Calculated results with some random noise added

compound & symmetry & system & functional & remark & result \\
\hline
diamond cubic Si & Fd-3m & complex of an Au_Si substitution and an In atom occupying a Si site & approximate HSE06 & - & binding energy associated with Au_Si(+1) + In_Si(0) → Au_Si–In_Si(+1) 1.63 eV \\
HfZrO4 & Pc & Ta on Hf's site, an ordered alloy & approximate HSE06 & some electrons of Ta_Hf(-3) may be the host's own & -1/-3 ionization level above the VBM 5.19 eV \\
InGaZnO4 & P2/m & N atom occupying an O site next to Sn on the In site, an ordered alloy & approximate HSE06 & - & E_B (neutral) 1.66 eV \\
wurtzite ZnO & - & Fe_int carrying total charge +3, unpaired electrons: 5 & approximate r2SCAN & In r2SCAN a form with the displaced host atom further from the guest, or the host further rearranged, lies up to 0.3 eV below the lowest compact form & energy barrier for diffusion (excluding formation) (within the (0 0 1) plane) 1.7 eV \\